Machine-learning estimates:

ML-DFT-r2SCAN run on trigonal Li6HfZr2N6 [P-31m], at 300 kelvin finished: thermal-conductivity-weighted median phonon group velocity = 4.31 km s⁻¹
ML-DFT-r2SCAN run on rhombohedral NaBa3TaO6 [R-3c], at 300 kelvin finished: thermal-conductivity-weighted median phonon group velocity = 2.40 km s⁻¹
ML-r²SCAN+rVV10 run on Hg2ZnTe3 [Cc], at 300 K finished: thermal-conductivity-weighted median phonon group velocity = 1.38 km s⁻¹
ML-r²SCAN+U run on tetragonal Ca2Ti4NiS3O8 [P4_2/m], at 300 kelvin finished: thermal-conductivity-weighted median phonon group velocity = 3.37 km s⁻¹
ML-r²SCAN+U run on CrTiTaO6 [P42nm], at 300 K finished: thermal-conductivity-weighted median phonon group velocity = 3.60 km s⁻¹
ML-r²SCAN+U run on monoclinic SrCaVGaO5 [C2], at 300 kelvin finished: thermal-conductivity-weighted median phonon group velocity = 3.46 km s⁻¹
ML-DFT-r2SCAN run on trigonal ScWReO8 [P3m1], at 300 kelvin finished: thermal-conductivity-weighted median phonon group velocity = 2.00 km s⁻¹
ML-DFT-r2SCAN run on monoclinic AlGa3N4 [Cm], at 300 kelvin finished: thermal-conductivity-weighted median phonon group velocity = 4.24 km s⁻¹
ML-DFT-r2SCAN run on hexagonal Ge3ZnTiWO9 [P6_3mc], at 300 kelvin finished: thermal-conductivity-weighted median phonon group velocity = 2.23 km s⁻¹
ML-DFT-r2SCAN run on tetragonal SrAg2F8 [I-4], at 300 kelvin finished: thermal-conductivity-weighted median phonon group velocity = 1.56 km s⁻¹
ML-r²SCAN+rVV10 run on triclinic TeS [P1], at 300 kelvin finished: thermal-conductivity-weighted median phonon group velocity = 1.63 km s⁻¹
ML-DFT-r2SCAN run on Ba4Sr6CdWO14 [P21], at 300 K finished: thermal-conductivity-weighted median phonon group velocity = 2.34 km s⁻¹
ML-r²SCAN+U run on hexagonal K2Mn3V2O8(SeO3) [P6_3/m], at 300 kelvin finished: thermal-conductivity-weighted median phonon group velocity = 2.46 km s⁻¹
ML-DFT-r2SCAN run on orthorhombic ZnSr2TiO5 [Immm], at 300 kelvin finished: thermal-conductivity-weighted median phonon group velocity = 3.13 km s⁻¹
ML-DFT-r2SCAN run on monoclinic Sc2Se2S [C2/c], at 300 kelvin finished: thermal-conductivity-weighted median phonon group velocity = 2.56 km s⁻¹
ML-DFT-r2SCAN run on Ba3In2Ge3O12 [Ia-3d], at 300 K finished: thermal-conductivity-weighted median phonon group velocity = 2.75 km s⁻¹